Surrogate-model predictions

{"formula": "P6/mmm YB2(10-11) on Fm-3m CsH(100)", "xc": "ML-predicted r2SCAN+rVV10", "remark": "this method failed a lab check: work of separation", "work of separation [J m⁻²]": 0.75}